{"compound": "R-3m RbNdSe2 (10-11)/I-42d CuInSe2 (110) heterostructure", "method": "ML-r2SCAN+rVV10 with HSE06 band edges", "remark": "4f levels left out", "valence-band edge of RbNdSe2 above that of CuInSe2 [eV]": -0.49}
{"compound": "V (110)/1L GaTe", "method": "ML-r2SCAN+rVV10", "work of separation without relaxation [J m⁻²]": 1.40}
{"compound": "AgZr2(PS4)3", "space_group": "R-3c", "method": "ML-r2SCAN", "εs": 11.0}
{"compound": "GeSi2As3", "space_group": "C2/m", "system": "substitutional C impurity at the As site (C_As), defect formation energy minimized over growth conditions", "method": "ML-r2SCAN+rVV10 with HSE06 band edges", "remark": "further charges may be stable", "formation energy ΔEf with the Fermi level at the center of the bandgap [eV]": 2.11}
{"compound": "Bi3Ni on amorphous Al2O3", "method": "ML-r2SCAN", "remark": "a learned potential made the glass", "ideal work of separation with unrelaxed surfaces [J m⁻²]": 0.16}
{"compound": "Se20H14O2", "space_group": "P-1", "system": "substitutional Br impurity at the O site (Br_O)", "method": "ML-DD-RSH-CAM", "remark": "further charges may be stable", "(+1/0) charge transition level above the VBM [eV]": 1.30}
{"compound": "Mn3Zn4Cd2Sn3F24", "space_group": "C2", "method": "ML-r2SCAN", "hole effective mass mh* [m_0]": 8.3}
{"compound": "Im-3m Na(111) on P-4m2 AlInP2(100) [zincblende (110)], fit 3", "method": "ML-r2SCAN+rVV10", "remark": "this method failed a lab check", "work of interfacial separation [J m⁻²]": 0.93}
{"compound": "N10H8", "space_group": "P2_1/c", "method": "ML-r2SCAN+rVV10", "bulk modulus K [GPa]": 19.7}
{"compound": "amorphous Ge76Sc13Y11 oxide", "method": "ML-r2SCAN", "remark": "a learned potential made the glass", "estimated band gap Eg including band-tail states [eV]": 3.68}
{"compound": "amorphous Ti65Zr21Mg14 oxide", "method": "ML-r2SCAN", "remark": "a learned potential made the glass", "ε(0)": 26.5}
{"compound": "Sr2Be3Al", "space_group": "P-6m2", "method": "ML-r2SCAN", "bulk modulus K [GPa]": 37.2}
{"compound": "CsSm2AgSe4", "space_group": "Cmcm", "method": "ML-r2SCAN", "shear modulus G [GPa]": 24.0}
{"compound": "NaScTi2O6", "space_group": "C2/c", "system": "neutral O vacancy, O-rich", "method": "ML-r2SCAN", "formation enthalpy [eV]": 6.13}
{"compound": "Rb2Rh2NpSe6", "space_group": "C2/m", "method": "ML-r2SCAN+rVV10", "hole effective mass mh* [m_0]": 4.9}
{"compound": "Ba2MgSe3", "space_group": "Pnma", "method": "ML-HSE06", "ε∞": 4.95}
{"compound": "LiMnAs2O7", "space_group": "P1", "method": "ML-r2SCAN+U", "remark": "without LO-TO splitting", "highest-frequency Γ mode without LO–TO splitting [cm-1]": 941}
{"compound": "GdYZn2As2O2", "space_group": "P4mm", "method": "ML-r2SCAN", "ε∞": 9.1}
{"compound": "Ti0.8La0.2O1.9 glass", "method": "ML-r2SCAN+rVV10", "remark": "a learned potential made the glass", "density ρ [g cm⁻³]": 4.54}
{"compound": "Mg6Bi2PSb(111) surface", "space_group": "Fm-3m", "system": "from the bulk band edges", "method": "ML-HSE06", "ionization energy [eV]": 4.59}
{"compound": "Rb2Hg4U6S17", "space_group": "P4/mnc", "method": "ML-r2SCAN", "hole effective mass mh* [m_0]": 7.4}
{"compound": "Zr2Ni2Si3", "space_group": "Cmcm", "method": "ML-HSE06", "estimated E_gap [eV]": 0.00}
{"compound": "GaAs0.5625Sb0.4375/In0.625Ga0.375As0.6875Sb0.3125 heterojunction on a (001) GaSb substrate", "method": "ML-HSE06 + spin-orbit coupling", "remark": "this method failed a lab check", "conduction-band edge of In0.625Ga0.375As0.6875Sb0.3125 above that of GaAs0.5625Sb0.4375 [eV]": -0.22}
{"compound": "SrAlOxNy glass (Sr:Al = 52:48, O:N = 60:40)", "method": "ML-r2SCAN+rVV10", "remark": "a learned potential made the glass", "Young modulus [GPa]": 86}